Q: What does ML-r2SCAN+U give for Ra2MnTeO6 (P-31c, trigonal)?
A: The electron effective mass m* is 0.38 m_e.

Q: What does ML-r2SCAN+rVV10 give for platinum(111) bonded to dititanium nitride (111) (remark: this method failed a lab check)?
A: The work of separation is 4.41 J/m².

Task: estimate the ML-r²SCAN result for the (1 1 0) facet of Sc5IrPt4 (P4/mmm, tetragonal).
Answer: γ_surf 1.38 J/m²

Task: estimate the ML-r2SCAN+rVV10 result for Sr2PaScBi4 (P2/m).
Answer: formation energy -0.84 eV per atom

Task: estimate the ML-r2SCAN+U result for LaCr3(BO3)4 (R32, rhombohedral).
Answer: formation energy -2.78 eV per atom

Task: estimate the ML-r2SCAN+rVV10 result for CaAc4O9 (P2/c).
Answer: formation energy -3.15 eV per atom

Task: estimate the ML-r2SCAN+rVV10 result for Sr3TeS2 (P-3m1, trigonal).
Answer: valence-band hole effective mass 0.76 m_e

Q: What does ML-HSE give for Mg3Mo7O24 (P21, monoclinic)?
A: The predicted bandgap energy is 4.37 eV.